Estimated by a model fitted to DFT

Hf0.5Zr0.5O2 in hafnia's polar orthorhombic form, with Hf and Zr in alternate (001) planes, As at a Zr site paired with a C_Hf substitution | estimated HSE06 | binding energy (positive if they attract) (Fermi level at the host's own trapped hole's level): 0.62 eV
cubic BN, nearest-neighbor pair of Ta replacing a B atom and Sn replacing a B atom | ML-estimated HSE06 | binding energy (positive if they attract) (Sn_B(+1) + Ta_B(+2) → Sn_B–Ta_B(+3)): -1.35 eV
2H-WSe2 (P63/mmc), substitutional tantalum on the tungsten sublattice beside gallium at a tungsten site | ML-estimated HSE06 | charge-conserving binding energy for Ga_W(-1) + Ta_W(-1) → Ga_W–Ta_W(-2): -0.45 eV
diamond cubic Si (Fd-3m), complex of a single Na interstitial and an interstitial Si atom at nearest-neighbour separation | ML-predicted HSE06 | pair binding energy at total charge +1: 0.56 eV
wurtzite GaN, complex of S replacing a N atom and the Ga vacancy | ML-predicted HSE06 | complex binding energy for total charge +1: 1.83 eV
beta-Ga2O3, Nb atom occupying a Ga site paired with a vacancy on the O site | ML-HSE06 | neutral complex dissociation energy: 0.18 eV
beta-Si3N4 (P63/m), one Sr atom in place of a host Si atom directly beside the C_Si substitutional defect | ML-HSE06 | pair binding energy (C_Si(0) + Sr_Si(+1) → C_Si–Sr_Si(+1)): 2.06 eV
Si2N2O (Cmc21), complex of Te in place of one O atom and interstitial Na | ML-estimated HSE06 | binding energy (positive if they attract) (between neutral defects): 1.04 eV